Estimates, from a fitted model

Columns: ML-estimated band gap E_g [eV]; ML-estimated isotropic shear modulus [GPa]; ML-estimated bulk modulus [GPa]; ML-estimated elastic modulus [GPa]
Mg3TeSe2 is 3.50, 15.1, 47.8, 40.6
Fe13K9S24 is 0.94, 11.6, 23.2, 29.9
TlNbSe2O7 is 3.64, 25.2, 32.8, 62
Cu2S3Si0.69Sn0.31 is 1.81, 31.3, 82, 82
Mg0.75Mn0.25Cl2 is 5.57, 14.2, 26.1, 35.2
In4Al3As7 is 1.39, 33.9, 67, 84
Al7P3As4 is 2.14, 45.8, 81, 114
Sr0.3Ba0.7YSi4N7 is 4.75, 105, 175, 265